Learned estimates of DFT results for real and hypothetical materials (not first-principles results).

ML-r²SCAN run on cubic Au1 Cu1 (Pm-3m, no. 221), (100) surface plane finished: workfunction = 4.8 eV
ML-r2SCAN+rVV10 with HSE06 band edges run on Ru(0001) on LaGaO3(120) (orthorhombic perovskite structure) finished: ΦBn = 2.5 eV
ML-r²SCAN run on RhSi on AlGaN2(0001) finished: interface energy per unit area = 1.6 J/m2
ML-r²SCAN run on rhombohedral As1 Ho2 O8 Sb1 (R3m, no. 160) finished: high-frequency dielectric constant = 3.8
ML-r²SCAN run on tetragonal Co1 Mg3 Sc2 (P4/mmm, no. 123), (110) surface plane finished: surface energy γ = 1.1 J/m2
ML-r2SCAN+rVV10 with HSE06 band edges run on Pnma HfSi(001) on Pnnm Bi2O2S(110), fit 3 (remark: this method failed a lab check) finished: ΦBn = -0.5 eV
ML-r²SCAN run on orthorhombic Al1 Ni1 Pt4 (Cmmm, no. 65), (151) surface plane finished: surface energy γ = 1.9 J/m2
ML-r2SCAN with hybrid band edges run on amorphous Al0.9Ba0.1O1.45 on monolayer WS2 (remark: a learned potential made the glass; this method failed a lab check) finished: conduction band offset ΔEc (positive if lower in WS2) = 2.3 eV
ML-r²SCAN run on cubic Ba1 Bi1 O6 Sr1 Y1 (F-43m, no. 216) finished: low-frequency dielectric constant = 30
ML-r2SCAN+rVV10 run on lanthanum bismuthide (100)/dicalcium aluminate (010) interface (remark: this method failed a lab check) finished: ideal work of separation (W_sep) = 1.1 J/m2
ML-r2SCAN+rVV10 run on orthorhombic La4 P3 Sb1 (Cmmm, no. 65) finished: shear modulus μ = 43 GPa
ML-r²SCAN run on tetragonal Cr2 Lu1 Zn4 (I4/mmm, no. 139) finished: average linear thermal expansivity at T = 300 K = 16 ppm/K